compound; symmetry; case; functional; remark; result
GdBiI6; C2; (10-1) surface, from the bulk band edges; ML-r2SCAN+rVV10; -; valence band maximum below the vacuum level 6.7 eV
Ca2Ti3O8; C2/m; (100) surface; ML-r2SCAN+U; -; valence band maximum below the vacuum level 3.9 eV
MgHf(BO3)2; R-3; V_Mg⁰, Mg-rich; ML-DFT-r2SCAN; -; formation enthalpy 11.1 eV
Pd4AlN2; C2/m; -; ML-r2SCAN+rVV10; -; estimated VBM–CBM gap 0.0 eV
Hf2Ga/AlN (10-10) Schottky contact; -; -; ML-r2SCAN with HSE06 band edges; this method failed a lab check; electron barrier height 2.4 eV
Mg3Ti3Sn4At2; P6/mcc; neutral Mg vacancy, Mg-rich; ML-r2SCAN+rVV10; -; formation enthalpy 0.6 eV
RuBiTe; P-3m1; -; ML-r2SCANh; -; estimated VBM–CBM gap 0.6 eV
andalusite-type Al2SiO5 (101) with an Al (001) overlayer; -; -; ML-r2SCAN+rVV10 with HSE06 band edges; -; electron barrier height 2.3 eV
FrAgZrSe3; Cmcm; -; ML-DFT-r2SCAN; -; effective mass (holes) 0.5 m₀
Sc3Fe7B2(2-1-11) slab; P-3; -; ML-DFT-r2SCAN; -; WF 3.8 eV
BaMnB2O5; P21/c; -; ML-DFT-HSE06; -; estimated VBM–CBM gap 4.5 eV
Zr2V6InTc3W3; Pm; -; ML-r2SCAN, quasi-harmonic to first order; -; direction-averaged linear expansion coefficient α_L(300 K) computed with the r2SCAN functional 6 ppm/°C
ZnGa5Ni2PO9; R3; -; an ML model of an optimally tuned hybrid; -; estimated VBM–CBM gap 3.1 eV
junction between BaSnO3 and LaInO3 grown on Ba0.5Pb0.5SnO3(001); -; -; an ML model of a dielectric-dependent hybrid with spin–orbit coupling; this method failed a lab check; conduction-band offset (LaInO3 minus BaSnO3) 2.3 eV
PrLuO3; Pnma; -; ML-DFT-r2SCAN; -; effective mass (holes) 1.8 m₀
ordered SiSn0.9375Ge0.0625O3; R3; -; ML-r2SCANh; -; estimated VBM–CBM gap 3.7 eV
N4AgC(10-1) slab; C2/m; -; ML-RPBE; -; adsorption energy of atomic nitrogen at the GGA-RPBE level 2.5 eV
AuInHfO5; P4212; at 300 K; ML-DFT-r2SCAN; -; κ_L (isotopically pure) 6 W/m-K
BeS; R3m; -; ML-r2SCANh; without LO-TO splitting; highest-frequency Γ mode without LO–TO splitting 648 cm^-1
MgCoNiAl; F-43m; -; ML-DFT-r2SCAN; -; Drude plasma frequency 4.3 eV
Ba0.5Sr0.5TiO3/Y0.5Bi0.5Al0.25Lu0.75O3 on BaHf0.25Ti0.75O3(001); -; -; an ML model of a dielectric-dependent hybrid with spin–orbit coupling; this method failed a lab check; valence-band offset (Ba0.5Sr0.5TiO3 minus Y0.5Bi0.5Al0.25Lu0.75O3) -0.8 eV
SnO2; I-42d; V_O; ML-DD-RSH-CAM; further charges may be stable; transition level ε(−1/0) measured from the VBM 6.0 eV
HfMoCo2Si2; P21/m; -; ML-r2SCAN+rVV10; -; shear modulus 133 GPa
cubic NdSe (100) contact to cubic BaZrO3 (100); -; -; ML-r2SCAN+rVV10 with HSE06 band edges; "this method failed a lab check; 4f levels left out"; electron barrier height 0.1 eV
SrPd2SnP; P4/nmm; -; ML-DFT-r2SCAN; -; bulk modulus B_0 96 GPa
ordered LiTa0.25Nb0.75O3; R3; Zn_Li, in the growth that favours it most; ML-r2SCAN with HSE06 band edges; further charges may be stable; defect formation energy E^f for a mid-gap Fermi level -1.1 eV
CsZrI3; Pnma; (101) surface; ML-r2SCAN+rVV10; -; valence band maximum below the vacuum level 3.4 eV
GeSb4Te7; P-3m1; -; ML-DFT-HSE06; -; high-frequency dielectric constant 31
Zr16Au17Ge15; Fmm2; -; ML-DFT-r2SCAN; -; estimated VBM–CBM gap 0.0 eV
BaAgPO4(100) slab; Cmcm; -; ML-DFT-r2SCAN; -; specific surface energy 0.5 J/m²
BeO; P63mc; Li_Be; ML-r2SCAN with HSE06 band edges; further charges may be stable; transition level ε(−1/0) measured from the VBM 1.8 eV
PbAsPO5(10-10) slab; P3121; -; ML-DFT-r2SCAN; -; specific surface energy 0.4 J/m²